Surrogate-model predictions

Compound & Functional & Remark & Work of separation [J/m²] \\
\hline
Si(100) (Fd-3m) with a SrN2O6(100) (Pa-3) overlayer & surrogate r²SCAN+rVV10 & - & 2.06 \\
CoSi2(110) (Fm-3m) with an YSi(010) (Cmcm) overlayer & surrogate r²SCAN+rVV10 & - & 2.5 \\
Gd2Ti2O7(110) (Fd-3m) with a TaAs(001) (I41md) overlayer & surrogate r²SCAN+rVV10 & this method failed a lab check: work of separation & 1.3 \\
I-42d CuGaS2(101) on I-42d ZnGeP2(101) & surrogate r²SCAN+rVV10 & - & 0.98 \\
Ca(111) in contact with TaN-terminated ε-TaN-structured TaN(11−21) & surrogate r²SCAN+rVV10 & this method has passed no lab check, and failed one on pairs that react & 2.22 \\
Pb(100) (Fm-3m) with a Fe2B(001) (I4/mcm) overlayer & surrogate r²SCAN+rVV10 & - & 2.25 \\
RbLaSe2(0001) (R-3m) with a Bi2GeTe4(0001) (R-3m) overlayer & surrogate r²SCAN+rVV10 & - & 0.24 \\
TaNi2(001) (I4/mmm) with a Cs(100) (Im-3m) overlayer & surrogate r²SCAN+rVV10 & - & 1.13 \\
Im-3m W(100) on I4/mcm CoSn2(101) & surrogate r²SCAN+rVV10 & - & 3.66 \\
CuAu3(111) (Pm-3m) with a Pd2Si(0001) (P-62m) overlayer & surrogate r²SCAN+rVV10 & - & 2.52 \\
Os(0001) in contact with Ta2Si(112) & surrogate r²SCAN+rVV10 & this method has passed no lab check, and failed one on pairs that react & 5.13 \\
P63/mmc Lu(10-10) on Cmcm YGe3(010) & surrogate r²SCAN+rVV10 & - & 3.33 \\